# Values estimated by a neural network for real and hypothetical materials

[ML-r²SCAN+rVV10 with HSE06 band edges] Lu2O3(110) [Ia-3]/BeS(110) [F-43m]: valence band offset (Lu2O3 relative to BeS) = -1.78 eV
[ML-r²SCAN+rVV10 with HSE06 band edges] Zr3GeO8(001) [I-42m]/Ca2Ga2O5(010) [Ima2]: valence band offset (Zr3GeO8 relative to Ca2Ga2O5) = -0.95 eV
[ML-r²SCAN+rVV10 with HSE06 band edges] Fm-3m LiBr(100) on R-3m Bi2Se3(0001): valence band offset (LiBr relative to Bi2Se3) = -1.25 eV
[ML-r²SCAN+rVV10 with HSE06 band edges] Ca2ZnN2(001) [I4/mmm]/MnS(100) [Fm-3m]: valence band offset (Ca2ZnN2 relative to MnS) = -0.18 eV
[ML-r²SCAN+rVV10 with HSE06 band edges] CdTe(110) [F-43m]/ScN(110) [F-43m]: valence band offset (CdTe relative to ScN) = 0.53 eV
[ML-r²SCAN+rVV10 with HSE06 band edges] In6S7(100) [P21/m]/Ge(100) [Fd-3m]: valence band offset (In6S7 relative to Ge) = -0.35 eV
[ML-r²SCAN+rVV10 with HSE06 band edges] CdSe(110) [F-43m]/GaAs(110) [F-43m]: valence band offset (CdSe relative to GaAs) = -0.97 eV
[ML-r²SCAN+rVV10 with HSE06 band edges] BN(0001) [P63/mmc]/Sc2Se3(001) [Fddd]: valence band offset (BN relative to Sc2Se3) = -1.62 eV